Estimates for ideal, clean interfaces

Pm-3m PrHg(111) on Pm-3m NdCd(111) by ML-estimated r2SCAN+rVV10 => interfacial work of separation 2.6 J m-2
Na₂PtO₂(011) on a CsCuO(100) substrate by ML-estimated r2SCAN+rVV10 => interfacial work of separation 0.5 J m-2
Mg(0001)/Ga-terminated 211 MAX-type Ti₂GaC(0001) by ML-estimated r2SCAN+rVV10 (remark: this method has passed no lab check, and failed one on pairs that react) => interfacial work of separation 1.8 J m-2
LuPd(111) on an YB₆(110) substrate by ML-estimated r2SCAN+rVV10 => interfacial work of separation 3.6 J m-2